Estimates, from a fitted model

Columns: ML-estimated band gap [electron volts]; ML-estimated formation energy [eV/at.]; ML-estimated average volume per atom [Å³]; ML-estimated heat conductivity [W/(m K)]
In<sub>0.9</sub>Bi<sub>0.1</sub>Se is 0.9 -0.55 26.8 0.74
BaTeS<sub>3</sub> is 2.2 -1.06 28.4 0.79
Tl2Ga2Bi2S3Cl8 is 2.6 -1.00 27.7 0.467
Cs10CdGe3P8 is 1.4 -0.53 35.4 0.68
Tl0.98Rb0.02ErSe2 is 1.5 -1.50 28.2 1.01
P<sub>2</sub>SiO<sub>5</sub> is 6.1 -2.29 15.05 5.00
Sn0.01Ge0.99S is 1.6 -0.36 20.7 1.84
Ba<sub>3</sub>As<sub>1.16</sub>B<sub>0.84</sub>O<sub>2.76</sub> is 1.9 -2.44 23.6 1.62
Tm2NiAs2O9 is 4.2 -2.46 12.36 3.17
Cs<sub>2</sub>SnBr<sub>4.33</sub>Cl<sub>1.67</sub> is 3.3 -1.57 34.6 0.53
IrS<sub>1.96</sub>Se<sub>0.04</sub> is 0.9 -0.48 16.62 13.9
Pb0.9Sr0.1S is 0.9 -0.67 26.3 0.95
AsKS2 is 2.2 -0.73 27.6 1.51
Bi<sub>1.5</sub>S<sub>3</sub>Sb<sub>0.5</sub> is 1.3 -0.31 25.0 0.72
Cs<sub>3</sub>Sb<sub>2</sub>O<sub>0.9</sub>I<sub>8.1</sub> is 1.5 -1.05 43.5 0.236
Cs0.08K0.92GaSe2 is 2.7 -1.11 28.5 1.35